Wherever a method is named below, the value is a machine-learned estimate of what it would give, not a calculation or measurement. Some random noise has been added.

Method: ML-estimated HSE06; property: pair binding strength (energy by which the neutral pair lies below its separate neutral constituents); structure: the nearest-neighbour configuration of Y occupying one In site and one Ti atom in an interstitial position in zinc-blende InP; value: about 0.7 eV.
ML-estimated HSE06 predicts the pair binding energy (energy of the isolated neutral defects minus that of the neutral pair) for the Fe_i defect in the first coordination shell of one Pt atom in an interstitial position in CdTe (F-43m) to be 1.7 eV.
Using ML-estimated HSE06, we find that the defect-defect binding energy for a pair of adjacent defects in anatase TiO2 comprising As on the O sublattice and substitutional C on the O site (remark: all defects neutral) is 2.3 eV.
ML-estimated HSE06 predicts the pair stabilization energy (energy saved by combining two neutral defects into a neutral complex) for Mo on the Sn sublattice and an extra Zr atom between lattice sites on neighbouring sites in SnO to be about 0.58 eV.
Property: binding energy (cost of moving the two defects far apart, all species neutral); system: Mo occupying one Cd site next to the Zr_i defect in CdTe; ML-estimated HSE06 value: 1.7 eV.
Density functional theory with ML-estimated HSE06 puts the binding energy (drop in energy from two distant neutral defects to one neutral pair) for a defect pair in 4H-SiC with Cu at an interstitial site next to interstitial Au at 2.3 eV.
The binding energy (cost of moving the two defects far apart, all species neutral) for a defect pair in MgO with Re at a site normally held by Mg next to a single Fe atom replacing Mg, according to ML-estimated HSE06, is about 1.41 eV.
Estimated defect-pair binding energy (all species neutral, positive for attraction) for substitutional F on the O site and the N interstitial on neighbouring sites in Cu2O (ML-estimated HSE06): about 3.9 eV.
Checked the ML-estimated HSE06 neutral-state binding energy for a defect pair in zinc-blende AlAs with one Au atom in an interstitial position next to one Li atom in place of a host Al atom and got about 2.5 eV.
For reference, the ML-estimated HSE06 neutral-pair binding energy (positive when the pair is more stable than its separate neutral parts) for substitutional Te on the O site and the O_i defect in adjacent positions in the hexagonal La2O3 lattice is -0.69 eV.
Within the ML-estimated HSE06 approximation, the pair dissociation energy (energy needed to split the neutral pair into isolated neutral defects) for P on the O sublattice directly beside the Fe interstitial in cuprite Cu2O takes the value about 2.1 eV.
Property: binding energy (neutral pair relative to its separate neutral parts, positive if bound); system: Bi occupying one Si site next to Al at an interstitial site in ZrSiO4; ML-estimated HSE06 value: 2.97 eV.
For the defect-pair binding energy (all species neutral, positive for attraction) of the Y vacancy in the first coordination shell of Ti occupying one Y site in Y2O3, ML-estimated HSE06 yields 4.4 eV.
Based on ML-estimated HSE06, the pair binding energy (energy of the isolated neutral defects minus that of the neutral pair) for bulk 2H-WSe2 with the Au_W substitutional defect sitting right next to an interstitial Cr atom is estimated at 2.4 eV.
Q: What is the ML-estimated HSE06 binding energy (energy released when two neutral defects form a neutral pair) for a single O vacancy in bixbyite In2O3 after capturing a single Li interstitial? A: -0.1 eV.
Property: binding energy; system: the H_O substitutional defect and a single F interstitial side by side in θ-Al2O3 (remark: all defects neutral); ML-estimated HSE06 value: about 2.76 eV.
The value we adopt for the ML-estimated HSE06 pair dissociation energy (energy needed to split the neutral pair into isolated neutral defects) of an interstitial S atom in the first coordination shell of the Pd_i defect in CdTe is 0.9 eV.
